ML estimates for known or invented materials:

ML-r2SCAN+rVV10 predicts that Cu(111) in contact with C54-type TiSi2(111) (remark: this method failed a lab check) has a work of separation of 2.76 J/m².
ML-r2SCAN+rVV10 gives Cu3Au(111) in contact with ZrO2-terminated BaZrO3(001) (remark: this method failed a lab check) a work of separation of 1.04 J/m².